ML-DFT-r2SCAN predicts that Li2NaP (No. 216) has an ionic permittivity of 8.5.

ML-r2SCAN and r2SCAN+rVV10 predicts that NaCeGa4Sn3S11 (No. 164) has an ionic permittivity of 8.8.

ML-DFT-r2SCAN predicts that Sr9Ta3Ti2As3O28 (No. 9) has an ionic permittivity of 30.5.

ML-r2SCAN+U and HSE06 predicts that Cr4WF12 (No. 139) has an ionic permittivity of 3.68.

ML-r2SCAN and r2SCAN+rVV10 predicts that RbZnI3 (No. 62) has an ionic permittivity of 3.37.

ML-DFT-r2SCAN predicts that AlIrTe (No. 198) has an ionic permittivity of 5.6.

ML-DFT-r2SCAN gives stillwellite-type calcium borophosphate an ionic permittivity of 6.3.

ML-DFT-r2SCAN predicts that Ba3GaTiN4 (No. 14) has an ionic permittivity of 14.1.

ML-r2SCAN+U and HSE06 predicts that Hg2MnTa2O7 (No. 4) has an ionic permittivity of 18.5.

ML-r2SCAN+U+rVV10 and HSE06 predicts that InBr2 (C2/m) has an ionic permittivity of 7.0.

ML-DFT-r2SCAN gives Li2CdGeTe4 (Pmn21) an ionic permittivity of 2.57.

ML-r2SCAN and HSE06 predicts that Ca6FeSb5 (No. 193) has an ionic permittivity of 7.6.

ML-r2SCAN and PBEsol+U gives Gd20TeS40 (No. 47) an ionic permittivity of 12.1.

ML-r2SCAN+U and HSE06 predicts that CaFe2F6 (P42/mnm) has an ionic permittivity of 4.29.

ML-DFT-r2SCAN predicts that SnNiSbS3 (No. 19) has an ionic permittivity of 15.1.

ML-r2SCAN and r2SCAN+rVV10 gives InAl2Se3 (No. 12) an ionic permittivity of 2.47.

ML-DFT-r2SCAN predicts that Na9Li27N4O12 (P2/c) has an ionic permittivity of 8.1.

ML-DFT-r2SCAN gives GdTeF (No. 129) an ionic permittivity of 11.9.

ML-r2SCAN and r2SCAN+rVV10 gives Na2ZnSiSe4 (No. 121) an ionic permittivity of 6.6.

ML-r2SCAN and r2SCAN+rVV10 gives Sr4Sb2O (No. 107) an ionic permittivity of 11.4.

ML-r2SCAN and r2SCAN+rVV10 predicts that CdAl4Sb4S (No. 160) has an ionic permittivity of 2.07.

ML-r2SCAN+U and HSE06 predicts that MgMnSi2O6 (No. 15) has an ionic permittivity of 5.0.

ML-r2SCAN and r2SCAN+rVV10 predicts that AlIn3Ga2Te9 (No. 17) has an ionic permittivity of 3.25.

ML-DFT-r2SCAN predicts that NiSbO2Cl (No. 63) has an ionic permittivity of 10.0.

ML-DFT-r2SCAN gives Ba12Pb12O17F17 (P-1) an ionic permittivity of 20.2.

ML-r2SCAN and r2SCAN+rVV10 gives BaAgSb (P63mc) an ionic permittivity of 6.5.

ML-DFT-r2SCAN predicts that Sr5(SbO4)3F (No. 176) has an ionic permittivity of 7.4.

ML-PBEsol+U predicts that MgP2O5 (No. 63) has an ionic permittivity of 2.86.

ML-DFT-r2SCAN gives Ba5Ho4V2Br2O15 (No. 62) an ionic permittivity of 15.5.

ML-DFT-r2SCAN gives K3RbV4Pb4O16 (No. 62) an ionic permittivity of 14.9.

ML-r2SCAN and r2SCAN+rVV10 gives beta-hafnium chloronitride an ionic permittivity of 7.3.

ML-r2SCAN and r2SCAN+rVV10 predicts that PdBr3 (No. 14) has an ionic permittivity of 2.10.